Estimates from a network trained on simulations

tetragonal Mo$_5$Si$_3$(110)/fcc Th(100) stack, lattice match 2 by ML-r²SCAN+rVV10 → contact potential 1.01 eV
tetragonal La$_3$Ir$_4$Sn$_4$ in No. 87 by ML-DFT (r2SCAN) → density 10.6 g/cm³
monoclinic (AsH$_4$)$_2$ZnF$_4$ in No. 14 by ML-r²SCAN+rVV10 shifted to the HSE06 gap → direct absorption at 589 nm 0.0 per μm
monoclinic Sr$_4$Al$_{12}$GeAs in No. 11 by ML-DFT (r2SCAN) → reflectance (550 nm) 60.0 %
trigonal LiAgZrF$_6$ in No. 163 by ML-DFT (r2SCAN) → distance to the next valence band 0.001 eV
triclinic ScCrO$_4$Cl in No. 2 by ML-DFT (r2SCAN) → strongest infrared line's intensity 1534 km/mol
monoclinic TlScBr$_4$ in No. 12 by ML-r²SCAN+rVV10 → electron density of states mass 3.3 m_e
Cu2Co3N3H5Br2 in P-1 by ML-r²SCAN+rVV10 shifted to the HSE06 gap → birefringence at 589 nm 0.179
tetragonal Ca$_2$MgNi$_3$Ga$_4$ in No. 115 by ML-DFT (r2SCAN) → lowest plasmon 13.3 eV
monoclinic LaTiNb in No. 12 by ML-DFT (r2SCAN) → plasmonic quality −ε1/ε2 at 633 nm 0.25
hexagonal Ca$_2$Ce$_3$O$_8$ in No. 186 by ML-DFT (r2SCAN) → highest phonon frequency 612 cm-1
rhombohedral Nb$_6$V$_3$Ge$_3$C$_4$N$_2$ in No. 160 by ML-DFT (r2SCAN) → universal anisotropy index 0.31
VRuAs in F-43m, O on As's site, in the growth that favours it most by ML-r²SCAN with HSE06 band edges (remark: further charges may be stable) → formation energy with Fermi level at valence band top (charge 0) 5.38 eV
Ca3IrPd3Ge2 in P-62m by ML-DFT (r2SCAN) → bulk over shear modulus 2.27
V3Si in C2/m by ML-DFT (r2SCAN) → permittivity at 633 nm (ε2) 27.1
monoclinic RbCsHgBr$_4$ in No. 11 by ML-r²SCAN+rVV10 shifted to the HSE06 gap → onset of direct absorption at 1 per μm 3.44 eV